Surrogate-model predictions:

AuCa2Sb [No. 225], Si_Sb center
functional: ML-DD-RSH-CAM
remark: further charges may be stable
trap level Et − Ev (0/+1): 0.01 eV

CoSi2 (111) contact to monolayer WS2
functional: ML-r²SCAN+rVV10
Wad (unrelaxed): 0.36 J m-2

CsLiO5Th2 [No. 2], (100)-oriented surface
functional: ML-DFT (r2SCAN)
γ_surf: 0.38 J m-2

SSb4Ti5 [No. 71], (112)-oriented surface
functional: ML-r²SCAN+rVV10
γ_surf: 1.07 J m-2